# Predictions of a model fitted to DFT

ML-r2SCAN+rVV10 predicts that LaBi3Se6 (space group P21/m, monoclinic) has a bulk modulus of 41.7 GPa.
an ML model of a dielectric-dependent hybrid + spin-orbit coupling gives the junction between KTaO3 and SrTi0.75Zr0.25O3 (substrate: SrZr0.5Hf0.5O3(001)) (remark: this method failed a lab check) a hole barrier from the first layer into the second of -0.09 eV.
ML-r2SCAN predicts that a-W-Lu-Nb (15 at.% Lu and 10 at.% Nb, balance W) (remark: a learned potential made the glass) has a formation energy of 0.40 eV/atom.
ML-r2SCAN predicts that melt-quenched amorphous SiAlON (31.6 at.% Si, 6.9 at.% Al, 36.8 at.% O and 24.6 at.% N) (remark: a learned potential made the glass) has a formation energy of -2.10 eV/atom.